ML-r2SCAN meta-GGA gives Co6Fe6Ge5Te3 in #174 a mean atomic volume of 16 Å³ per atom.
ML-r2SCAN+U gives Mg3Mn2O8 in #166 a mean atomic volume of 11 Å³ per atom.
ML-r2SCAN+U gives La2CuZnO5 in P-1 a mean atomic volume of 14 Å³ per atom.
ML-r2SCAN+rVV10 gives Cs3Bi2ScTe6 in C2/m a mean atomic volume of 39 Å³ per atom.
ML-r2SCAN+rVV10 gives Te8Ti4V in #164 a mean atomic volume of 26 Å³ per atom.
ML-r2SCAN+U+rVV10 gives SnO(NO3)2 in P21/m a mean atomic volume of 13 Å³ per atom.
ML-r2SCAN meta-GGA predicts that FeLi2Nb2Ta3Ti4 in #65 has a mean atomic volume of 17 Å³ per atom.
ML-r2SCAN+rVV10 predicts that As6FrNiSe4Te18 in #164 has a mean atomic volume of 31 Å³ per atom.